{"compound": "orthorhombic lanthanum tungsten oxide La₂WO₆", "space_group": "P2₁2₁2₁", "system": "at 300 K", "method": "ML-r²SCAN", "phononic part of the thermal conductivity [W/(m K)]": 1.80}
{"compound": "orthorhombic Mg-Sn compound MgSn₂", "space_group": "Pna2₁", "system": "at 300 K", "method": "ML-r²SCAN", "phononic part of the thermal conductivity [W/(m K)]": 1.91}
{"compound": "orthorhombic Zn₁₂Te₂SeO₉", "space_group": "P222₁", "system": "at 300 K", "method": "ML-r²SCAN", "phononic part of the thermal conductivity [W/(m K)]": 7.5}
{"compound": "rhombohedral aluminum sulfide Al₇S₁₀", "space_group": "R32", "system": "at 300 K", "method": "ML-r²SCAN", "phononic part of the thermal conductivity [W/(m K)]": 5.3}
{"compound": "orthorhombic Ba₂GeSe₂S₂", "space_group": "Ama2", "system": "at 300 K", "method": "ML-r²SCAN+rVV10", "phononic part of the thermal conductivity [W/(m K)]": 1.37}
{"compound": "trigonal beryllium magnesium bismuth nitride Be₂MgBiN", "space_group": "P321", "system": "at 300 K", "method": "ML-r²SCAN", "phononic part of the thermal conductivity [W/(m K)]": 7.0}
{"compound": "triclinic SrSbO₅Fe", "space_group": "P-1", "system": "at 300 K", "method": "ML-r²SCAN", "phononic part of the thermal conductivity [W/(m K)]": 4.2}
{"compound": "monoclinic ordered Cs₀.₅Rb₀.₅Cl", "space_group": "C2/c", "system": "at 300 K", "method": "ML-r²SCAN+rVV10", "phononic part of the thermal conductivity [W/(m K)]": 0.89}
{"compound": "rhombohedral manganese carbonate (MnCO₃)", "space_group": "R-3c", "system": "at 300 K", "method": "ML-r²SCAN+U", "phononic part of the thermal conductivity [W/(m K)]": 6.8}
{"compound": "monoclinic thallium plutonium vanadium oxide TlPuV₂O₈", "space_group": "C2/m", "system": "at 300 K", "method": "ML-r²SCAN", "phononic part of the thermal conductivity [W/(m K)]": 1.08}
{"compound": "rhombohedral ordered Al₀.₅Ga₀.₅Sb", "space_group": "R3m", "system": "at 300 K", "method": "ML-r²SCAN+rVV10", "phononic part of the thermal conductivity [W/(m K)]": 38}
{"compound": "monoclinic TiCO₃", "space_group": "P2/c", "system": "at 300 K", "method": "ML-r²SCAN+U", "phononic part of the thermal conductivity [W/(m K)]": 7.7}